Rb2LaPuTe4 (P2/m)
functional: ML-r2SCAN+rVV10
valence-band hole effective mass: 1.01 m0

RbMgAuS2 (No. 67)
functional: ML-r2SCAN+rVV10
valence-band hole effective mass: 0.71 m0

K2ZnSnTe4 (No. 121)
functional: ML-r2SCAN+rVV10
valence-band hole effective mass: 0.71 m0

BaGa2Cl8 (No. 13)
functional: ML-r2SCAN+rVV10
valence-band hole effective mass: 6.1 m0